Estimates for ideal, clean interfaces

## P63/mmc Os(10-10)/Fm-3m NaCl(100) interface
ML-predicted r2SCAN+rVV10 results
remark: this method failed a lab check: work of separation
work of separation: 0.5 J/m^2

## Fm-3m YB12(110)/Pnma NaMgF3(001) interface
ML-predicted r2SCAN+rVV10 results
remark: this method failed a lab check: work of separation
work of separation: 1.2 J/m^2

## Im-3m Nb(110) on I41md NbAs(101)
ML-predicted r2SCAN+rVV10 results
work of separation: 3.8 J/m^2

## I-4 Ni3P(110)/Pm-3m TiRe(110) interface
ML-predicted r2SCAN+rVV10 results
work of separation: 4.3 J/m^2

## P4/mmm CoPt(100)/R-3m YOF(0001) interface
ML-predicted r2SCAN+rVV10 results
remark: this method failed a lab check: work of separation
work of separation: 0.7 J/m^2

## P-6m2 MoP(0001) on Pm-3m SrZrO3(100)
ML-predicted r2SCAN+rVV10 results
remark: this method failed a lab check: work of separation
work of separation: 2.5 J/m^2

## Cmcm HfTe5(010)/Im-3m W(111) interface
ML-predicted r2SCAN+rVV10 results
work of separation: 1.9 J/m^2

## Pnma FeB(210)/P4/nmm BaZrN2(001) interface
ML-predicted r2SCAN+rVV10 results
remark: this method failed a lab check: work of separation
work of separation: 1 J/m^2

## Fm-3m HoTe(100) on Fm-3m Ag(100)
ML-predicted r2SCAN+rVV10 results
work of separation: 1.4 J/m^2

## P-6m2 TaN(10-11)/P31c Si3N4(10-10) interface
ML-predicted r2SCAN+rVV10 results
remark: this method failed a lab check: work of separation
work of separation: 3.6 J/m^2

## Pnma NdRhO3(001)/P21/c Ba2Bi2O5(100) interface
ML-predicted r2SCAN+rVV10 results
work of separation: 1.3 J/m^2

## Rh(111) on NaTaO3(010) (orthorhombic perovskite structure)
ML-predicted r2SCAN+rVV10 results
remark: this method failed a lab check: a work of adhesion's change between two substrates
work of separation: 0.8 J/m^2

## P-6m2 MoC(10-10)/R-3m SnSb2Te4(0001) interface
ML-predicted r2SCAN+rVV10 results
remark: this method failed a lab check: work of separation
work of separation: 0.6 J/m^2

## Pm-3n Nb3Ge(100)/Im-3m Mo(100) interface
ML-predicted r2SCAN+rVV10 results
work of separation: 5.1 J/m^2

## Pmn21 WTe2(001)/Cmcm InI(010) interface
ML-predicted r2SCAN+rVV10 results
remark: this method failed a lab check: work of separation
work of separation: 0.3 J/m^2

## Bi(0001) on top of fluorite-type BaF2(110)
ML-predicted r2SCAN+rVV10 results
remark: this method failed a lab check: a work of adhesion's change between two substrates
work of separation: 0.2 J/m^2

## P213 RhSi(100)/P42/mnm MnF2(100) interface
ML-predicted r2SCAN+rVV10 results
remark: this method failed a lab check: work of separation
work of separation: 0.6 J/m^2

## P63/mmc Mo2GaC(0001)/P21212 Pd7Se4(110) interface
ML-predicted r2SCAN+rVV10 results
work of separation: 3.6 J/m^2

## Im-3m Fe(110)/I4/mmm Th2N2Te(103) interface
ML-predicted r2SCAN+rVV10 results
remark: this method failed a lab check: work of separation
work of separation: 2.2 J/m^2

## Pnma Ni2Ge(100)/Pnma PtGe(011) interface
ML-predicted r2SCAN+rVV10 results
work of separation: 2.1 J/m^2

## RuAl(110) on top of fluorite-type CeO2(110)
ML-predicted r2SCAN+rVV10 results
remark: this method failed a lab check: a work of adhesion's change between two substrates
work of separation: 2 J/m^2

## P63/mcm Sc5Si3(0001)/Pm-3m ZrRu(100) interface
ML-predicted r2SCAN+rVV10 results
work of separation: 4.1 J/m^2

## I4/mmm WSi2(001)/Fm-3m BaSe(100) interface
ML-predicted r2SCAN+rVV10 results
remark: this method failed a lab check: work of separation
work of separation: 0.8 J/m^2

## Immm V3B4(112) on P213 FeSi(100)
ML-predicted r2SCAN+rVV10 results
remark: this method failed a lab check: work of separation
work of separation: 4.3 J/m^2

## Fm-3m Rh(111)/R-3m RbTbS2(10-14) interface
ML-predicted r2SCAN+rVV10 results
remark: this method failed a lab check: work of separation
work of separation: 1.6 J/m^2

## P63/mmc Ti(10-10)/R-3m SrZrN2(10-14) interface
ML-predicted r2SCAN+rVV10 results
remark: this method failed a lab check: work of separation
work of separation: 2.6 J/m^2

## Fm-3m Pt(110)/C2/m In2Si2O7(110) interface
ML-predicted r2SCAN+rVV10 results
remark: this method failed a lab check: work of separation
work of separation: 1.5 J/m^2

## Pnnm CrB4(101)/P63mc PbI2(0001) interface
ML-predicted r2SCAN+rVV10 results
remark: this method failed a lab check: work of separation
work of separation: 0.4 J/m^2

## Pnma BaH2(100) on Pmn21 Ag3PS4(010)
ML-predicted r2SCAN+rVV10 results
work of separation: 0.9 J/m^2

## La(001) on top of thortveitite-type Y2Si2O7(110)
ML-predicted r2SCAN+rVV10 results
remark: this method failed a lab check: a work of adhesion's change between two substrates
work of separation: 1.2 J/m^2

## R-3m RbTbSe2(11-20)/Cmc21 Sr2Nb2O7(010) interface
ML-predicted r2SCAN+rVV10 results
work of separation: 0.7 J/m^2

## Zn(0001) on top of B-type pentoxide-type Ta2O5(100)
ML-predicted r2SCAN+rVV10 results
remark: this method failed a lab check: a work of adhesion's change between two substrates
work of separation: 0.5 J/m^2